ML estimates (not simulated directly):

We ran ML-HSE06 on the (10-11) surface of Sr11Ti6V4Ge2O37 [R-3m] (from the bulk band edges) and found that its ionization potential is 6.94 eV.

When Va_Se^{×} in Cd2BSbSe2 [P3m1, No. 156] (Se-rich) is calculated with ML-r2SCAN+rVV10, the formation energy is 2.72 eV.